Surrogate-model predictions

- L12 ThRh3(100) grown on orthorhombic Te2SO7(010): ML-estimated r2SCAN+rVV10 (remark: this method failed a lab check: work of separation) work of separation 0.87 J/m²